Approximate values from a learned model for real and hypothetical materials:

ML-r2SCAN+rVV10 with HSE06 band edges gives GeS(100) [Pnma]/Al2O3(0001) [R-3c] a hole barrier from GeS into Al2O3 of 2.42 eV.